These calculated values have been blurred a little, so none is exact

crystal & space group & system & functional & binding energy of the complex (positive if bound) for $\mathrm{C_{O}}^{-2}$ + $\mathrm{F_{O}}^{-1}$ ⇌ ($\mathrm{C_{O}}$–$\mathrm{F_{O}}$)$^{-3}$ [eV] \\
\hline
HfO2 & Pca21 & C on O's site next to F on O's site & approximate HSE & 0.15 \\